Predictions of a model fitted to DFT for known or invented materials

ZnY2BaTe5 in I4/mcm, #140, Al at the Zn position (Al_{Zn}) | an ML model of the study of a defect (r2SCAN+rVV10, against HSE06's band edges) (remark: further charges may be stable) | defect formation energy E_f (EF at midgap, most favorable chemical potentials) -0.20 eV
Hg2AgYCaSrO6 in P21/m, #11, Na at the Hg position (Na_{Hg}) | an ML model of the study of a defect (r2SCAN+rVV10, against HSE06's band edges, with one trapped carrier's self-interaction removed) (remark: further charges may be stable) | defect formation energy E_f (EF at midgap, most favorable chemical potentials) 0.66 eV
YAgSe2 in C2/c, #15, Y antisite on the Se site (Y_{Se}), in the growth that favours it most | ML-r2SCAN with HSE06 band edges (remark: further charges may be stable) | formation energy (EF = Eg/2) 4.95 eV
Zn2Li3SbO6 in C2/m, #12, Sn at the Sb position (Sn_{Sb}), in the growth that favours it most | ML-r2SCAN with HSE06 band edges (remark: further charges may be stable) | formation energy (EF = Eg/2) 0.30 eV
SnAgLa3S7 in P63, #173, Sn antisite on the S site (Sn_{S}), in the growth that favours it most | ML-r2SCAN with HSE06 band edges (remark: further charges may be stable) | formation energy (EF = Eg/2) 2.59 eV
Ga2SrSe4 in Cccm, #66, Se self-interstitial (Se_{i}), in the growth that favours it most | ML-r2SCAN with HSE06 band edges (remark: further charges may be stable) | formation energy (EF = Eg/2) 1.11 eV
AlTl3O6 in Cmc21, #36, Tl self-interstitial (Tl_{i}), in the growth that favours it most | ML-r2SCAN with HSE06 band edges (remark: further charges may be stable) | formation energy (EF = Eg/2) 0.57 eV
CdAg2SiSe3S in Cm, #8, vanadium at the Cd position | an ML model of the study of a defect (r2SCAN+rVV10, against HSE06's band edges, with one trapped carrier's self-interaction removed) (remark: further charges may be stable) | defect formation energy E_f (EF at midgap, most favorable chemical potentials) 1.12 eV
Sc2Si2O7 in Fd-3m, #227, Al in an interstitial position (Al_{i}) | an ML model of the study of a defect (r2SCAN, against HSE06's band edges) (remark: further charges may be stable) | defect formation energy E_f (EF at midgap, most favorable chemical potentials) 3.11 eV
ThOSe in P4/nmm, #129, Mo at the Th position (Mo_{Th}), in the growth that favours it most | ML-r2SCAN with HSE06 band edges (remark: further charges may be stable) | formation energy (EF = Eg/2) 2.75 eV
AuGdSrTe3 in Cmcm, #63, Gd monovacancy (V_{Gd}), in the growth that favours it most | ML-r2SCAN with HSE06 band edges (remark: further charges may be stable) | formation energy (EF = Eg/2) 0.66 eV
W2NCl9 in P21/c, interstitial H | an ML model of the study of a defect (r2SCAN+rVV10, against HSE06's band edges, with one trapped carrier's self-interaction removed) (remark: further charges may be stable) | defect formation energy E_f (EF at midgap, most favorable chemical potentials) -0.01 eV